Estimated by a model fitted to DFT

Within ML-r2SCAN+rVV10, tetragonal BaS$_{3}$(100)/cubic SrS(100) is found to have a work per unit area to separate the interface into two free surfaces of 0.45 J/m^2.